Estimates, from a fitted model

For each compound: ML-estimated work function [eV]; ML-estimated enthalpy of formation ΔH_f [eV/atom]; ML-estimated thermal conductivity [W m⁻¹ K⁻¹]
La0.45Ca0.55B6 (Pm-3m) | 2.70 -0.46 39.3
Co1.02Ta3S3O3 | 4.51 -1.8 3.53
Ta3Tl6InS14 | 4.87 -0.72 0.56
NdGa6 | 4.00 -0.37 20.4
La0.14Sr0.86B6 | 2.85 -0.46 17.7
Ni23S6 | 4.91 -0.19 8.1
Ce0.65Sr0.35O6 | 5.35 -1.2 1.59
Sr4TbB3O10 (Cm) | 3.90 -3.3 1.49
Ni3SbS3 (P212121) | 5.15 -0.46 9.9
La0.88Sr0.12B6 | 2.60 -0.53 77
GeBi1.6As0.4Se4 | 5.38 -0.33 0.63
AlSiTe | 5.04 -0.45 12.9
La0.43Sr0.57MnO3 | 4.82 -2.7 9.9
Li0.7CoO1.2I0.8 | 4.79 -1.3 3.52
CaPt6 | 4.87 -0.37 33.9
LaIn0.42Si1.58 | 3.56 -0.69 14.2
La0.71Sr0.29B6 | 2.50 -0.49 58
O6P2Sn | 5.10 -2.2 2.64
CdSnBH6Br3 | 4.71 -0.38 0.72
HgGe3O7 | 5.86 -1.6 3.70
Gd7O12 | 4.06 -3.7 4.22
TlBi0.73Sb0.27Te2 | 4.76 -0.25 0.80
Ti2Ge | 3.82 -0.65 19.0